ML-r²SCAN gives cubic Ga$_{4}$CaSi$_{12}$ in No. 204 a light transmittance τ$_{v}$ of a 10 nm layer of 16.3 %.